Rough figures, taken from calculations and perturbed at random.

This section concerns a sulfur–sulfur defect pair (S_As–S_As) in CuAu-type In₀.₅Ga₀.₅As (ordered alloy), whose association energy for neutral pair from neutral constituents (> 0 is attractive) in approximate HSE06 is about -0.49 eV.
Note that the approximate HSE06 association energy for neutral pair from neutral constituents (> 0 is attractive) for Cl on O's site next to interstitial H in alpha-Al2O3 (R-3c) is 3.68 eV.
The table lists the approximate HSE06 association energy for neutral pair from neutral constituents (> 0 is attractive) for Ge on Si's site next to interstitial Fe in diamond cubic Si (Fd-3m) as about -0.47 eV.
Using approximate HSE06, we find that the association energy for neutral pair from neutral constituents (> 0 is attractive) for a tin–silicon defect pair (Sn_Ga–Si_Ga) in InGaZnO₄ (IGZO) (P2/m, ordered alloy) is -0.22 eV.
Property: association energy for neutral pair from neutral constituents (> 0 is attractive); system: a tin–arsenic defect pair (Sn_Si–As_Si) in diamond cubic silicon; approximate HSE06 value: about 0.2 eV.
